# Learned estimates of DFT results for known or invented materials

formula  symmetry  method  phonon free energy F_ph(600 K) [meV per atom]
ScPdSr2O6  P21/c, No. 14  ML-r2SCAN meta-GGA  -72